Estimated by a model fitted to DFT

According to ML-estimated HSE06, the C(Ga)–Ca(Ga) complex in gallium mononitride has a binding energy (positive if they attract) (between neutral defects) of 3.88 eV.